Compound  Symmetry  Theory  Static relative permittivity
orthorhombic WLiSbO6  Pbcn, No. 60  ML-r2SCAN  18.2
monoclinic Sc2Mg2O5  P2/m, No. 10  ML-r2SCAN  15.0
GeCo2F6  P-31m  ML-r2SCAN+U and HSE06  14.5
orthorhombic Bi2MgCaBa  Cmc2_1, No. 36  ML-r2SCAN and r2SCAN+rVV10  18.3
monoclinic WCr2Ge3O8  P2_1, No. 4  ML-HSE06  12.2
monoclinic CaSiAs2S6  P2_1/c, No. 14  ML-r2SCAN  9.4
monoclinic Mg2Ba2Te3Se  C2, No. 5  ML-r2SCAN+rVV10  12.4
tetragonal Ga4InCuS8  P-42m, No. 111  ML-r2SCAN and r2SCAN+rVV10  9.4